amorphous SiO2/HfO2 with an oxide layer of Be, at 3.6×10¹⁴ cations/cm² | ML-r²SCAN (remark: a learned potential made the glass; this method failed a lab check; the HfO2 is largely crystalline) | threshold shift: 0.05 V
monolayer BiOCl in contact with Al (100) | ML-r2SCAN+rVV10 with HSE06 band edges (remark: this method failed a lab check) | electron barrier: -0.2 eV
junction between Ga$_{0.875}$In$_{0.125}$P and Al$_{0.5625}$Ga$_{0.4375}$As$_{0.6875}$P$_{0.3125}$ (substrate: In$_{0.625}$Al$_{0.375}$P(001)) | ML-HSE06 with spin–orbit coupling (remark: this method failed a lab check) | electron barrier from the first layer into the second: 0.1 eV
CuAs2PtRh2 (F-43m) | ML-r²SCAN | shear modulus: 29 GPa